Surrogate-model predictions

We ran ML-r²SCAN+rVV10 on Pm-3m ErMg(100) on Pnnm FeAs2(101) (remark: this method failed a lab check: work of separation) and found that its work of separation (WoS) is 3.2 J m⁻². We ran ML-r²SCAN+rVV10 on TiN(001) on RhSi(110) (FeSi structure) (remark: this method has passed no lab check, and failed one on pairs that react) and found that its interfacial cleavage energy is 1.72 J m⁻². We ran ML-r²SCAN+rVV10 on P2_1/c MoO2(010)/P2_13 RhSi(100) and found that its work of separation (WoS) is 1.05 J m⁻². We ran ML-r²SCAN+rVV10 on R3m Sb2TeSe2(0001) on R-3m CsICl2(01-12) and found that its work of separation (WoS) is 0.16 J m⁻². When I-43d Cu15Si4(110)/P-4m2 Si3Ge(112) [diamond structure (110)] is calculated with ML-r²SCAN+rVV10 (remark: this method failed a lab check: work of separation), the work of separation (WoS) is 2.54 J m⁻². We ran ML-r²SCAN+rVV10 on P-3m1 CaO2H2(0001) on R-3 NaBiO3(0001) and found that its work of separation (WoS) is 0.59 J m⁻². We ran ML-r²SCAN+rVV10 on Im-3m Fe(110)/I4/mcm Ta2Ni(110) and found that its work of separation (WoS) is 5.11 J m⁻². When I4/mmm HfH2(112)/Fm-3m Rh(111) is calculated with ML-r²SCAN+rVV10, the work of separation (WoS) is 3.98 J m⁻².